Task: estimate the ML-HSE06 result for orthorhombic MnZnO3 [Pnma, No. 62].
Answer: electronic permittivity 6.69

Task: estimate the ML-HSE06+D3 result for rhombohedral AsTeBr [R3m, No. 160].
Answer: electronic permittivity 12.2